Estimates, from a fitted model

compound | ML-estimated band gap energy [eV]
Li1.8MnAg0.2O3, 1.77
K4.8Sr0.2As3S16O3, 2.57
Ca0.09Zn0.91O, 3.30
Sn2Se0.05S2.95, 1.17
Zn2GeSiP4, 2.02
HoRb2Te4As3, 0.92
Ba2CeMnO6, 2.47
Ir0.96Pt0.04As2, 1.03
Cs2Dy2Zr3O10, 4.75
Gd0.5Er1.5ZnS2O14Te2, 4.68
K0.8Rb0.2Br, 6.93
NaMn2BrO5, 1.73
NiC2S2N1.94P0.06, 2.48
KNa3S2, 2.95
Zn0.8Mn0.2Te, 2.26
Cd0.988Ta0.012O, 2.53